Vac_O in Al₁₆O₂₃ (space group P1) (growth conditions giving the lowest defect formation energy) was studied in ML-r2SCAN with HSE06 band edges (remark: further charges may be stable), where its formation energy at the VBM for charge state 0 equals 1.5 eV.
Ba₂Gd₃Zr₄Ir₂Pt (space group R3m) was studied in ML-DFT-r2SCAN, where its lowest principal unscreened plasma frequency equals 1.4 eV.
Y₂VO₄(AsO₄) (space group I-4m2) was studied in ML-DFT-r2SCAN, where its hydrostatic d coefficient magnitude equals 0.0 pC/N.
K₂Cd₃Te₄ (space group Ibam) was studied in ML-DFT-r2SCAN, where its frequency of the most intense IR-active phonon equals 114 cm-1.
Within ML-r2SCAN shifted to the HSE06 gap, NaSnOsO₅ (space group I-4) is found to have an optical absorption edge at 10 μm⁻¹ (direct transitions only) of 2.4 eV.
Within ML-DFT-r2SCAN, LaNi2Cu5 (space group Immm) is found to have an elastic stiffness C44 of 41 GPa.
Within ML-r2SCAN+rVV10 shifted to the HSE06 gap, SrK₂PuCl₈ (space group P-1) is found to have an estimated absorption onset relative to the band gap of 0.19 eV.
Within ML-DFT-r2SCAN, Pd₂AuGe₄ (space group C2/m) is found to have a solar absorptance of an opaque sample of 30 %.
Within ML-DFT-r2SCAN, CaScMg₂ (space group P4/mmm) is found to have a width of the energy range where the principal components of Re ε differ in sign of 0.00 eV.
Within ML-DFT-r2SCAN, YGaSe (space group I4/mmm) is found to have a reflectivity (633 nm) of 47 %.
Within ML-DFT-r2SCAN, Sb₂O₂(Te₂O₅)(TeO₃)₂ (space group Pc) is found to have a r2SCAN gap without SOC of 3.0 eV.
Within ML-DFT-r2SCAN, MgAlAg₂ (space group R3m) is found to have a volume-normalised absorption cross-section of a small spherical particle in water over 400–700 nm of 11 μm²/μm³.
Y3Cu6Ga5 (space group Immm) was studied in ML-DFT-r2SCAN, where its plasmonic quality factor −ε1/ε2 at 633 nm equals 0.3.
Rb₄Na₄Hg₂Ge₂As₂S₁₃ (space group P-1) was studied in ML-DFT-r2SCAN, where its maximum phonon gap width Δω_max equals 49 cm-1.
Cd3CrS6 (space group R-3) was studied in ML-DFT-r2SCAN, where its imaginary part of the interband dielectric function at 0.75 eV equals 10.
Within ML-r2SCAN+U, Sr2CrReNi6 (space group Fm-3m) is found to have a ρ of 7.9 g cm⁻³.